{"formula": "AmRe3O12", "sg": "P63/m", "case": "neutral Re vacancy, Re-rich", "xc": "ML-r2SCAN", "E_form [eV]": 8.08}
{"formula": "TbTe", "sg": "Cmcm", "case": "neutral Tb vacancy, Tb-rich", "xc": "ML-r2SCAN", "E_form [eV]": 0.93}